Learned estimates of DFT results for real and hypothetical materials (not first-principles results)

| Formula | Symmetry | Functional | Cohesive energy Ec [eV per atom] |
|---|---|---|---|
| Pt3Hg2Cr | P6/mmm | ML-DFT-r2SCAN | 3.60 |